Properties predicted by machine learning for real and hypothetical materials.

[ML-r²SCAN+rVV10 with HSE06 band edges] Ge(111) covered by PdS2(001): barrier height for holes going from the film to the substrate = -0.27 eV
[ML-r²SCAN+rVV10 with HSE06 band edges] RbHoS2(11-20) covered by Ge2ON2(110), lattice match 2 (remark: 4f levels left out): barrier height for holes going from the film to the substrate = -1.24 eV
[ML-r²SCAN+rVV10 with HSE06 band edges] NaPrS2(0001) [R-3m] covered by hexagonal CdS(10-10) (remark: 4f levels left out): barrier height for holes going from the film to the substrate = -0.27 eV
[ML-r²SCAN+rVV10 with HSE06 band edges] MgF2(101) covered by Mg2Sn(111): barrier height for holes going from the film to the substrate = 7.04 eV
[ML-r²SCAN+rVV10 with HSE06 band edges] As2Te3(001) covered by tetragonal ZrO2(100): barrier height for holes going from the film to the substrate = -2.88 eV
[ML-r²SCAN+rVV10 with HSE06 band edges] MoO3(100) covered by hexagonal Si3N4(11-20): barrier height for holes going from the film to the substrate = 1.67 eV
[ML-r²SCAN+rVV10 with HSE06 band edges] Sr3SiO(010) covered by hexagonal BN(0001): barrier height for holes going from the film to the substrate = -4.56 eV
[ML-r²SCAN+rVV10 with HSE06 band edges] triclinic HfZrO4(001) [baddeleyite (001)] covered by ZrCoBi(110): barrier height for holes going from the film to the substrate = 3.52 eV
[ML-r²SCAN+rVV10 with HSE06 band edges] ZnSnP2(101) covered by YPO4(100): barrier height for holes going from the film to the substrate = -3.68 eV
[ML-r²SCAN+rVV10 with HSE06 band edges] PbSe(100) covered by KTbS2(10-11) (remark: 4f levels left out): barrier height for holes going from the film to the substrate = -1.57 eV
[ML-r²SCAN+rVV10 with HSE06 band edges] InVO4(011) covered by orthorhombic BaTiO3(100): barrier height for holes going from the film to the substrate = 1.22 eV
[ML-r²SCAN+rVV10 with HSE06 band edges] ZrMo2O8(001) covered by InBO3(10-11): barrier height for holes going from the film to the substrate = 0.62 eV